Estimated by a model fitted to DFT

Task: estimate the ML-r2SCAN+rVV10 result for tetragonal Ti5Si4(100) grown on trigonal Pr2O2S(0001) (remark: this method failed a lab check: work of separation).
Answer: work of separation per unit area 1.75 J/m2

Task: estimate the ML-r2SCAN+rVV10 result for trigonal HfTe2(0001) grown on orthorhombic Ta3N5(001) (remark: this method failed a lab check: work of separation).
Answer: work of separation per unit area 0.6 J/m2

Q: What does ML-r2SCAN+rVV10 give for cubic LaMg3(100) grown on cubic YMg(100)?
A: The work of separation per unit area is 2.24 J/m2.

Task: estimate the ML-r2SCAN+rVV10 result for Pm-3m MgAu(110) on P4/mmm TiAlN2(110) [rock salt (100)].
Answer: work of separation per unit area 1.15 J/m2

Task: estimate the ML-r2SCAN+rVV10 result for Cu(001) on SiC(10−10) (4H structure) (remark: this method failed its lab check).
Answer: interface separation energy 2.93 J/m2

Q: What does ML-r2SCAN+rVV10 give for cubic K2PdCl6(110) grown on tetragonal AlInP2(112) [zincblende (110)]?
A: The work of separation per unit area is 0.64 J/m2.

Q: What does ML-r2SCAN+rVV10 give for tetragonal Ba2Nb5O9(001) grown on trigonal Tm2O2S(01-11) (remark: this method failed a lab check: work of separation)?
A: The work of separation per unit area is 1.32 J/m2.

Q: What does ML-r2SCAN+rVV10 give for cubic Co2MnSi(110) grown on tetragonal Zr5Te4(100)?
A: The work of separation per unit area is 1.63 J/m2.

Q: What does ML-r2SCAN+rVV10 give for hexagonal NbAu2(10-11) grown on tetragonal Co2B(110)?
A: The work of separation per unit area is 4.25 J/m2.

Q: What does ML-r2SCAN+rVV10 give for I4/mcm Mo2B(001) on P63/mmc Zr(0001)?
A: The work of separation per unit area is 4.7 J/m2.

Q: What does ML-r2SCAN+rVV10 give for tetragonal V3S(110) grown on cubic TmIn3(110)?
A: The work of separation per unit area is 2.1 J/m2.

Q: What does ML-r2SCAN+rVV10 give for Fm-3m Ag(110) on I4/mmm VNi3(101)?
A: The work of separation per unit area is 3.48 J/m2.

Task: estimate the ML-r2SCAN+rVV10 result for Pm-3m VIr3(100) on P4/nmm LaCuOS(102) (remark: this method failed a lab check: work of separation).
Answer: work of separation per unit area 2.69 J/m2

Task: estimate the ML-r2SCAN+rVV10 result for orthorhombic Si2N2O(100) grown on rhombohedral GaF3(0001).
Answer: work of separation per unit area 2.19 J/m2

Q: What does ML-r2SCAN+rVV10 give for cubic YbHg(110) grown on orthorhombic Zn2PN3(100) (remark: this method failed a lab check: work of separation)?
A: The work of separation per unit area is 1.58 J/m2.

Q: What does ML-r2SCAN+rVV10 give for hexagonal Mo2GaC(0001) grown on cubic NbO(100)?
A: The work of separation per unit area is 4.73 J/m2.

Task: estimate the ML-r2SCAN+rVV10 result for cubic Cs(100) grown on triclinic Fe3Al2Si3(001) (remark: this method failed a lab check: work of separation).
Answer: work of separation per unit area 1.25 J/m2

Q: What does ML-r2SCAN+rVV10 give for cubic Na(100) grown on hexagonal CdSe(10-10) (remark: this method failed a lab check: work of separation)?
A: The work of separation per unit area is 0.93 J/m2.

Task: estimate the ML-r2SCAN+rVV10 result for rhombohedral NiS(10-11) grown on hexagonal Zr2InN(0001).
Answer: work of separation per unit area 3.99 J/m2

Task: estimate the ML-r2SCAN+rVV10 result for orthorhombic MoGe2(001) grown on tetragonal WB(001).
Answer: work of separation per unit area 3.42 J/m2

Q: What does ML-r2SCAN+rVV10 give for cubic Mo(110) grown on tetragonal Hf2Si(001)?
A: The work of separation per unit area is 4.63 J/m2.

Q: What does ML-r2SCAN+rVV10 give for orthorhombic ZrGe2(001) grown on trigonal Sb2Te(0001)?
A: The work of separation per unit area is 0.74 J/m2.

Q: What does ML-r2SCAN+rVV10 give for tetragonal NbIr(101) grown on tetragonal NbAs(001)?
A: The work of separation per unit area is 4.61 J/m2.

Q: What does ML-r2SCAN+rVV10 give for tetragonal NbP(001) grown on hexagonal Nb2AlC(10-10)?
A: The work of separation per unit area is 2.97 J/m2.

Task: estimate the ML-r2SCAN+rVV10 result for hexagonal Ti2GaN(0001) grown on rhombohedral NiTiO3(0001) (remark: this method failed a lab check: work of separation).
Answer: work of separation per unit area 3.97 J/m2

Task: estimate the ML-r2SCAN+rVV10 result for orthorhombic HfGe2(010) grown on cubic RuAl(100).
Answer: work of separation per unit area 4.82 J/m2

Q: What does ML-r2SCAN+rVV10 give for TiSi2(111) [Fddd] grown on orthorhombic Ir2Si(100)?
A: The work of separation per unit area is 4.5 J/m2.

Task: estimate the ML-r2SCAN+rVV10 result for trigonal ZrTe2(0001) grown on tetragonal Sn(101).
Answer: work of separation per unit area 0.5 J/m2

Task: estimate the ML-r2SCAN+rVV10 result for orthorhombic Pd2B(010) grown on trigonal MgBe2N2(10-11) (remark: this method failed a lab check: work of separation).
Answer: work of separation per unit area 1.04 J/m2

Q: What does ML-r2SCAN+rVV10 give for cubic Rh(110) grown on tetragonal Rb2CaH4(001) (remark: this method failed a lab check: work of separation)?
A: The work of separation per unit area is 1.07 J/m2.

Task: estimate the ML-r2SCAN+rVV10 result for cubic HfPdSn(110) grown on rhombohedral CaCN2(01-12).
Answer: work of separation per unit area 1.31 J/m2

Q: What does ML-r2SCAN+rVV10 give for Mg-terminated KMgF3(001) covered by Ni(111) (remark: this method failed a lab check: a work of adhesion's change between two substrates)?
A: The interface separation energy is 0.59 J/m2.